Machine-learning estimates, not calculations

Ni3C (10-14) covered by NbP (103) was studied in ML-r2SCAN+rVV10, where its ideal work of separation equals 3.87 J/m^2. Cu6Sn5 (001) covered by tetragonal MoO2 (100) was studied in ML-r2SCAN+rVV10, where its ideal work of separation equals 0.83 J/m^2. AgLaOS (001) covered by PdTe2 (0001) was studied in ML-r2SCAN+rVV10 (remark: this method failed a lab check: work of separation), where its ideal work of separation equals 0.98 J/m^2. I4/mmm In(110) on Fm-3m ScAs(100) was studied in ML-r2SCAN+rVV10, where its ideal work of separation equals 0.91 J/m^2. Zn (10-10) covered by Pt3Ge (211) was studied in ML-r2SCAN+rVV10, where its ideal work of separation equals 2.68 J/m^2. Ni2Si (101) covered by Zn (10-10) was studied in ML-r2SCAN+rVV10, where its ideal work of separation equals 2.62 J/m^2. LaNi2 (111) covered by HoTl (111) was studied in ML-r2SCAN+rVV10, where its ideal work of separation equals 2.61 J/m^2. Rb2PtC2 (10-10) covered by ZrSe3 (001) was studied in ML-r2SCAN+rVV10, where its ideal work of separation equals 0.41 J/m^2. I-4 Cu2ZnSnS4(100) on Cc Cu2GeS3(010) was studied in ML-r2SCAN+rVV10, where its ideal work of separation equals 0.65 J/m^2. Within ML-r2SCAN+rVV10, RuAl2 (001) covered by BaSiF6 (11-20) is found to have an ideal work of separation of 0.46 J/m^2. the La (001)/B-terminated HfB2 (0001) interface was studied in ML-r2SCAN+rVV10 (remark: this method has passed no lab check, and failed one on pairs that react), where its ideal work of separation equals 4.41 J/m^2. Ba2HfS4 (001) covered by Nb3Ge (110) was studied in ML-r2SCAN+rVV10 (remark: this method failed a lab check: work of separation), where its ideal work of separation equals 1.43 J/m^2. Pm-3m YMg(100) on P-3m1 Sb2Te(0001) was studied in ML-r2SCAN+rVV10, where its ideal work of separation equals 2.85 J/m^2. Sr (0001) covered by Ag (111) was studied in ML-r2SCAN+rVV10, where its ideal work of separation equals 1.69 J/m^2. GeS2 (001) covered by Co2MnAl (111) was studied in ML-r2SCAN+rVV10 (remark: this method failed a lab check: work of separation), where its ideal work of separation equals 2.46 J/m^2. Within ML-r2SCAN+rVV10, I4/m Ti5Se4(110) on Cmcm ScGe2(010) is found to have an ideal work of separation of 1.34 J/m^2. InNbO4 (110) covered by TiW (110) [bcc (110)] was studied in ML-r2SCAN+rVV10 (remark: this method failed a lab check: work of separation), where its ideal work of separation equals 2.94 J/m^2. Within ML-r2SCAN+rVV10, SiC (100) [F-43m] covered by LaS (100) (remark: this method failed a lab check: work of separation) is found to have an ideal work of separation of 3.35 J/m^2. Within ML-r2SCAN+rVV10, Li (100) covered by TiGe2 (010) is found to have an ideal work of separation of 1.77 J/m^2. Within ML-r2SCAN+rVV10, PdP2O6 (010) covered by Ti4O5 (100) (remark: this method failed a lab check: work of separation) is found to have an ideal work of separation of 2.07 J/m^2. Within ML-r2SCAN+rVV10, P42/mnm TaO2(100) on R-3c Cr2O3(0001) (remark: this method failed a lab check: work of separation) is found to have an ideal work of separation of 0.94 J/m^2. SrSe (100) covered by AgYTe2 (001) was studied in ML-r2SCAN+rVV10, where its ideal work of separation equals 0.33 J/m^2. Hf (0001) covered by Pt2Si3 (0001) was studied in ML-r2SCAN+rVV10, where its ideal work of separation equals 3.98 J/m^2. CaHI (001) covered by BaSnO3 (110) was studied in ML-r2SCAN+rVV10, where its ideal work of separation equals 0.32 J/m^2. Within ML-r2SCAN+rVV10, tetragonal PbTiO3 (210) covered by MnAs (10-10) (remark: this method failed a lab check: work of separation) is found to have an ideal work of separation of 0.97 J/m^2. the Ba (110)/WC-terminated W2C (110) interface was studied in ML-r2SCAN+rVV10 (remark: this method has passed no lab check, and failed one on pairs that react), where its ideal work of separation equals 2.2 J/m^2. Within ML-r2SCAN+rVV10, CsCl (110) covered by CuAu (001) (remark: this method failed a lab check: work of separation) is found to have an ideal work of separation of 0.59 J/m^2. La2O2S (0001) covered by WS2 (0001) was studied in ML-r2SCAN+rVV10, where its ideal work of separation equals 0.36 J/m^2. Within ML-r2SCAN+rVV10, V (100) covered by LaS (100) is found to have an ideal work of separation of 1.98 J/m^2. LaCuO3 (01-12) covered by ScS (100) was studied in ML-r2SCAN+rVV10, where its ideal work of separation equals 5.21 J/m^2. LaB6 (111) covered by TiGe2 (010) was studied in ML-r2SCAN+rVV10, where its ideal work of separation equals 1.62 J/m^2. Within ML-r2SCAN+rVV10, I-42d AgAlSe2(103) on Cmcm CaSO4(001) is found to have an ideal work of separation of 0.49 J/m^2.